Estimates for ideal, clean interfaces

We ran ML-predicted r²SCAN+rVV10 on cubic RbHgF$_{3}$ (100) with a tetragonal FeNi (001) overlayer (remark: this method failed a lab check: work of separation) and found that its work of interfacial separation is 3.27 J/m2.
We ran ML-predicted r²SCAN+rVV10 on trigonal Te (10-10) with a Cu3Au-type HfIr$_{3}$ (100) overlayer (remark: this method failed a lab check: work of separation) and found that its work of interfacial separation is 3.36 J/m2.